# Values estimated by a neural network for known or invented materials

* Sc2AsSe (R-3m): ML-r²SCAN+rVV10 σ_abs/V for a small spherical nanoparticle in water at λ = 700–1350 nm 18.4 μm²/μm³
* CeSeS (P-1): ML-r²SCAN σ_abs/V for a small spherical nanoparticle in water at λ = 700–1350 nm 4.33 μm²/μm³